amorphous Co68W28Hf4 was studied in ML-r2SCAN (remark: a learned potential made the glass), where its average nearest-neighbor bond length equals 2.624 Å.
Within ML-r2SCAN, kuksite (Pb3Zn3(TeO6)(PO4)2) is found to have an average LO phonon energy of 36.7 meV.
orthorhombic Ca5CePd6 (Cmmm) was studied in ML-r2SCAN, where its localized surface plasmon resonance quality factor −ε1/ε2 at 633 nm equals 0.89.
Within ML-r2SCAN+rVV10 with HSE06 band edges, F-43m ScPdSb(110) on R-3m SmSI(0001) (remark: 4f levels left out) is found to have a CBO (film relative to the substrate) of 0.10 eV.
Within ML-r2SCAN+SOC, monoclinic BaGa2Ge2O8 (P21/c) is found to have a r2SCAN band gap with spin-orbit coupling of 4.12 eV.
orthorhombic Sc4Fe13Cu2Ge4 (Amm2) was studied in ML-r2SCAN, where its net magnetization equals 1.088 T.
Within ML-r2SCAN+rVV10, triclinic ZnIn2TeS3 (P1) is found to have a formation energy with SOC of -0.69 eV atom⁻¹.
Within ML-PBEsol, orthorhombic Al3MnC4 (Immm) is found to have a density of states at the Fermi level of 0.245 per eV per atom.